Properties predicted by machine learning for real and hypothetical materials (not first-principles results):

ML-HSEsol run on Li4CaPtSe4 [C2/m] finished: ε(0) = 11